A fitted model's guesses for real and hypothetical materials (not simulated directly):

a film of LaRh(010) (Cmcm) on SnF4(001) (I4/mmm) was studied in ML-r2SCAN+rVV10 with HSE06 band edges (remark: this method failed a lab check), where its n-type barrier height equals -0.07 eV.

Pmc21 InGaN2(010) [wurtzite (10-10)] on P63/mmc Li3P(0001) was studied in ML-r2SCAN+rVV10 with HSE06 band edges, where its valence band offset (film relative to the substrate) equals -0.75 eV.